Estimated by a model fitted to DFT

{"compound": "Rh(111) on an YB-terminated YB₂(112̄1) substrate", "method": "estimated r2SCAN+rVV10", "remark": "this method has passed no lab check, and failed one on pairs that react", "work of separation (WoS) [J/m^2]": 4.77}
{"compound": "F-43m InP(110) on Fm-3m LiI(110)", "method": "estimated r2SCAN+rVV10", "work of interfacial separation [J/m^2]": 0.66}
{"compound": "Fm-3m Yb(110) on Fd-3m YPt2(111)", "method": "estimated r2SCAN+rVV10", "work of interfacial separation [J/m^2]": 2.72}
{"compound": "P63/mmc La(0001) on I4/mmm NbPd3(112)", "method": "estimated r2SCAN+rVV10", "work of interfacial separation [J/m^2]": 3.08}
{"compound": "body-centered tetragonal In(101) with a rhombohedral Bi(011̄2) overlayer", "method": "estimated r2SCAN+rVV10", "work of interfacial separation [J/m^2]": 0.78}
{"compound": "cubic HfPdSn(100) with a cubic ZrRh₃(100) overlayer", "method": "estimated r2SCAN+rVV10", "remark": "this method failed a lab check: work of separation", "work of interfacial separation [J/m^2]": 3.88}
{"compound": "Fm-3m Au(110) on Fm-3m Co(111)", "method": "estimated r2SCAN+rVV10", "work of interfacial separation [J/m^2]": 2.85}
{"compound": "Al(001) on a quartz-structured SiO₂(0001) substrate", "method": "estimated r2SCAN+rVV10", "remark": "this method failed a lab check: a work of adhesion's change between two substrates", "work of separation (WoS) [J/m^2]": 0.19}
{"compound": "β′-NbRu(101) with an orthorhombic Fe₃Al₂Si₄(001) overlayer", "method": "estimated r2SCAN+rVV10", "work of interfacial separation [J/m^2]": 4.15}
{"compound": "cubic MgSe₂(100) with a tetragonal Ba₂SnO₄(001) overlayer", "method": "estimated r2SCAN+rVV10", "work of interfacial separation [J/m^2]": 0.4}
{"compound": "Cmcm CaTi2O4(001) on Fm-3m YSe(100)", "method": "estimated r2SCAN+rVV10", "work of interfacial separation [J/m^2]": 1}
{"compound": "cubic VN(100) with a CsCl-type SmRh(110) overlayer", "method": "estimated r2SCAN+rVV10", "work of interfacial separation [J/m^2]": 2.46}
{"compound": "tetragonal HfO₂(001) with a cubic LuPd(111) overlayer", "method": "estimated r2SCAN+rVV10", "remark": "this method failed a lab check: work of separation", "work of interfacial separation [J/m^2]": 1.68}
{"compound": "cubic CuCl(110) with a tetragonal Hf₅Te₄(100) overlayer", "method": "estimated r2SCAN+rVV10", "remark": "this method failed a lab check: work of separation", "work of interfacial separation [J/m^2]": 1.08}
{"compound": "bcc Na(110) with a tetragonal Nb₃Si₂(100) overlayer", "method": "estimated r2SCAN+rVV10", "work of interfacial separation [J/m^2]": 1.23}
{"compound": "R-3m PdCoO2(0001) on P3121 Te(10-10)", "method": "estimated r2SCAN+rVV10", "remark": "this method failed a lab check: work of separation", "work of interfacial separation [J/m^2]": 2.95}
{"compound": "tetragonal La₂O₂Te(103) with a rhombohedral RbLuSe₂(101̄4) overlayer", "method": "estimated r2SCAN+rVV10", "work of interfacial separation [J/m^2]": 1.06}
{"compound": "rhombohedral BiI₃(0001) with a cubic BaF₂(111) overlayer", "method": "estimated r2SCAN+rVV10", "work of interfacial separation [J/m^2]": 0.26}
{"compound": "trigonal SnS₂(0001) with a rhombohedral RbLaS₂(101̄1) overlayer", "method": "estimated r2SCAN+rVV10", "work of interfacial separation [J/m^2]": 0.24}
{"compound": "tetragonal Ba₂PbO₄(001) with a cubic Ca₃SnO(100) overlayer", "method": "estimated r2SCAN+rVV10", "work of interfacial separation [J/m^2]": 1.23}
{"compound": "rhombohedral RbYS₂(101̄4) with a bcc Nb(111) overlayer", "method": "estimated r2SCAN+rVV10", "remark": "this method failed a lab check: work of separation", "work of interfacial separation [J/m^2]": 1.31}
{"compound": "orthorhombic Sc₂S₃(001) with a fcc Cu(111) overlayer", "method": "estimated r2SCAN+rVV10", "remark": "this method failed a lab check: work of separation", "work of interfacial separation [J/m^2]": 1.13}
{"compound": "monoclinic TaSb₂(001) with an orthorhombic IrGe(101) overlayer", "method": "estimated r2SCAN+rVV10", "work of interfacial separation [J/m^2]": 3.03}
{"compound": "Pt(001) on a ZrSi₂(001) substrate", "method": "estimated r2SCAN+rVV10", "remark": "this method has passed no lab check, and failed one on pairs that react", "work of separation (WoS) [J/m^2]": 4.89}
{"compound": "rhombohedral Ga₂O₃(011̄2) with a rhombohedral BaSnF₆(101̄0) overlayer", "method": "estimated r2SCAN+rVV10", "work of interfacial separation [J/m^2]": 0.72}
{"compound": "cubic RbCl(110) with a cubic V₃Si(110) overlayer", "method": "estimated r2SCAN+rVV10", "remark": "this method failed a lab check: work of separation", "work of interfacial separation [J/m^2]": 0.82}
{"compound": "I4/m Nb4N5(001) on Pbcn Mo2C(111)", "method": "estimated r2SCAN+rVV10", "work of interfacial separation [J/m^2]": 3.65}
{"compound": "zinc-blende ZnTe(111)A with a hexagonal Cr₂AlC(0001) overlayer", "method": "estimated r2SCAN+rVV10", "remark": "this method failed a lab check: work of separation", "work of interfacial separation [J/m^2]": 2.07}
{"compound": "monoclinic Pd₅B₂(201) with a γ′-Cu₃Al(100) overlayer", "method": "estimated r2SCAN+rVV10", "work of interfacial separation [J/m^2]": 3.16}
{"compound": "cubic YNiBi(100) with a cubic ScPdSb(110) overlayer", "method": "estimated r2SCAN+rVV10", "work of interfacial separation [J/m^2]": 1.83}
{"compound": "Pd(111) on Ti-ended Ti2GaC(0001) (211 MAX structure)", "method": "estimated r2SCAN+rVV10", "remark": "this method has passed no lab check, and failed one on pairs that react", "work of separation (WoS) [J/m^2]": 5.54}
{"compound": "Fd-3m HfW2(100) on I-43d Bi4Ge3O12(100)", "method": "estimated r2SCAN+rVV10", "remark": "this method failed a lab check: work of separation", "work of interfacial separation [J/m^2]": 3.47}